Values estimated by a neural network.

YTbNa2Se4 (P-4m2)
functional: ML-r²SCAN
effective hole mass for density of states calculations: 1.67 m0

ordered MgTe0.8Se0.2 (R3m), neutral Mg vacancy defect (VMg)
functional: ML-r2SCAN+rVV10
vacancy-induced Δμ_tot: 0.007 μB

Al2BaSiS6 (C2/c)
functional: ML-r2SCAN+rVV10
maximum phonon gap width Δω_max: 55 cm-1

Sc7In3N2 (Cmmm)
functional: ML-r²SCAN
interband part of Im ε(ω) at a photon energy of 1 eV: 17.6